- cubic Cr1 Ge1 Ir1 Mn1 in F-43m: ML-DFT-r2SCAN plasma frequency 2.66 eV
- orthorhombic Sc2W3O12, magnesium at the scandium position: ML-DFT-HSE06 (remark: further charges may be stable) (0/-1) thermodynamic transition level above the valence band edge 0.74 eV
- YSb in Pm-3m: ML-DFT-HSE06 estimated Eg 0.00 eV
- monoclinic Li1 O3 Ti1 in C2/c: ML-r2SCAN+U ion-clamped dielectric constant 4.11
- orthorhombic Cs3 Mo2 Ni3 S14 Tb3 in Cmcm: ML-DFT-HSE06 (remark: 4f levels left out) estimated Eg 1.52 eV
- cubic Al1 Nb7 Zn8(110) in Fm-3m: ML-DFT-r2SCAN work function Φ 4.31 eV
- orthorhombic Ho2 Se3 in Pnma: ML-DFT-r2SCAN electron effective mass m* 0.43 m₀
- amorphous silicon aluminum yttrium oxynitride (Si0.58Al0.28Y0.14O1.415N0.25): ML-DFT-r2SCAN (remark: a learned potential made the glass) estimated bandgap energy with band tails included 3.85 eV
- AlAsP (P fraction 0.0625)/GaAsSb (Sb fraction 0.4375) on a (001) GaP substrate: ML-HSE06 + spin-orbit coupling (remark: this method failed a lab check) valence band discontinuity ΔEv (positive if higher in AlAs0.9375P0.0625) -1.30 eV
- tetragonal Ag21 Ca15 Ga11 In2 Pd28 in I-4m2: ML-DFT-r2SCAN rigidity modulus 28.6 GPa
- cubic NaBr (110)/cubic CsCl (110): ML-r2SCAN+rVV10 (remark: this method failed a lab check) W_sep 0.34 J/m²
- triclinic C9H11IO3 in P-1: ML-r2SCAN+rVV10 electron effective mass m* 5.7 m₀
- KTa0.5Nb0.5O3/Ca0.5Pb0.5SnO3 on a (001) SrTiO3 substrate: an ML model of a dielectric-dependent hybrid + spin-orbit coupling (remark: this method failed a lab check) conduction band discontinuity ΔEc (positive if higher in Ca0.5Pb0.5SnO3) 1.07 eV
- trigonal Bi1 Li3 S3(0001) in P-31m: ML-DFT-r2SCAN valence band maximum below the vacuum level 4.78 eV
- trigonal Ba3 Hf2 K1 Nb1 O10(11-22) in P3: ML-DFT-r2SCAN E_surf 1.07 J/m²
- amorphous Zn0.58W0.23Si0.19O1.65: ML-r2SCAN with HSE06's shift (remark: a learned potential made the glass; this method failed a lab check) estimated optical band gap Eg from the Tauc plot 4.19 eV